## In0.1875Ga0.8125As0.375P0.625/InxGa1−xAs (x = 0.4375) heterojunction, pseudomorphic on GaAs(001)
ML-HSE06+SOC results
remark: this method failed a lab check
valence-band edge of In0.1875Ga0.8125As0.375P0.625 above that of In0.4375Ga0.5625As: -0.39 eV

## I-42d CuInSe2(101) on I4/mmm Ba2ThO4(110)
ML-r²SCAN+rVV10 with HSE06 band edges results
valence-band edge of CuInSe2 above that of Ba2ThO4: 1.52 eV

## lutetium orthosilicate (C2/c)
ML-DFT-r2SCAN results
static relative permittivity: 10.5

## I-42d CdSnP2(100) on I4/mmm SrO2(001)
ML-r²SCAN+rVV10 with HSE06 band edges results
valence-band edge of CdSnP2 above that of SrO2: 1.14 eV

## In0.8125Al0.1875As0.75Sb0.25/InAs on In0.625Al0.375As(001)
ML-HSE06+SOC results
remark: this method failed a lab check
conduction-band edge of InAs above that of In0.8125Al0.1875As0.75Sb0.25: -0.33 eV

## C16H14OS (Pc)
ML-DFT-r2SCAN results
average linear thermal expansion coefficient at room temperature: 22.7 ppm/K

## K3Sc(VO4)2 (P-3m1)
ML-DFT-HSE06 results
predicted band gap: 4.67 eV

## amorphous 78.4ZrO2–18.6SiO2–3.1La2O3 (mol%)
ML-r²SCAN+rVV10 results
remark: a learned potential made the glass
formation energy: -3.55 eV/atom

## sodium magnesium oxide (Na5MgO4) (Pnnm), (1 1 0) surface, from the bulk band edges
ML-DFT-HSE06 results
ionization energy: 4.08 eV

## NaVO2(OH)2 (P1)
ML-DFT-HSE06 results
predicted band gap: 4.71 eV

## calcium gallium aluminum telluride (CaGaAlTe4) (R3c)
ML-r²SCAN+rVV10 results
effective mass of holes: 0.87 m0

## P6/mmm HfB2(10-11) on Fm-3m HfO2(110)
ML-r²SCAN+rVV10 with HSE06 band edges results
remark: this method failed a lab check
E_c − E_F at the interface: 1.44 eV

## NaRbSc2O4 (P-3m1), (01-12) surface
ML-r²SCAN+rVV10 results
ionization energy: 4.20 eV

## Pb(100) on a FeAl3Si2(001) substrate
ML-r²SCAN+rVV10 results
remark: this method failed a lab check
ideal work of separation: 1.57 J/m2

## CuIn24As7S24 (P1)
ML-r²SCAN+rVV10 results
elastic shear modulus: 16.9 GPa

## rubidium platinum telluride (RbPt2Te3) (R-3m)
ML-DFT-r2SCAN results
ion-clamped dielectric constant (r²SCAN): 11.2

## amorphous Hf83La13Mo4 oxynitride with 36% N
ML-r²SCAN+rVV10 results
remark: a learned potential made the glass
formation energy: -2.95 eV/atom

## La7YIn3Fe2 (Pmn21)
ML-DFT-r2SCAN results
formation energy from the elements: -0.25 eV/atom

## AlGaSb2(001) contacted by LaIr5
ML-r²SCAN with HSE06 band edges results
remark: this method failed a lab check
E_c − E_F at the interface: 0.35 eV

## two-layer Ti2PSe2
ML-r²SCAN+rVV10 results
remark: this method failed a lab check
W_sep: 0.374 J/m2

## amorphous Nb55Te17S8Se20
ML-r²SCAN with HSE06's shift results
remark: a learned potential made the glass; this method failed a lab check
predicted Tauc gap: 2.19 eV

## SrZrxHf1−xO3 (x = 0.25)/LaInO3 heterojunction, pseudomorphic on LaInO3(001)
an ML model of a dielectric-dependent hybrid+SOC results
remark: this method failed a lab check
conduction-band edge of LaInO3 above that of SrZr0.25Hf0.75O3: -0.78 eV

## AgGaS2(110) on an InAs(110) substrate
ML-r²SCAN+rVV10 results
remark: this method failed a lab check
ideal work of separation: 0.61 J/m2

## rubidium metaarsenite (Pbcm)
ML-DFT-HSE06 results
high-frequency relative permittivity: 2.81

## amorphous 70.8SnO2–16.9SiO2–8.4Al2O3–3.9In2O3 (mol%)
ML-r²SCAN+rVV10 results
remark: a learned potential made the glass
mass density ρ_m: 5.58 g cm⁻³

## K3As2Br6Cl3 (P-3m1)
ML-r²SCAN+rVV10 results
conduction-band effective mass: 0.40 m0

## Si2InSb (Pna21), (120) surface
ML-DFT-r2SCAN results
ionization energy: 4.77 eV

## intermetallic PrNiBi2 (P4/nmm), (1 0 2) surface
ML-r²SCAN+rVV10 results
work function φ: 3.95 eV

## sodium lanthanum bismuth selenide (Na2LaBiSe4) (P2/m), (1 0 -1) surface
ML-r²SCAN+rVV10 results
ionization energy: 5.08 eV

## Au(111) deposited on Si-terminated Ti3SiC2(0001) (312 MAX structure)
ML-r²SCAN+rVV10 results
remark: this method failed a lab check
ideal work of separation: 2.61 J/m2

## amorphous 54.2GeO2–13Ga2O3–26MgO–6.8ZnO (mol%)
ML-r²SCAN+rVV10 results
remark: a learned potential made the glass
E-modulus: 89 GPa

## potassium platinum sulfide (KPt2S3) (R-3m), (12-32) surface
ML-DFT-r2SCAN results
ionization energy: 4.54 eV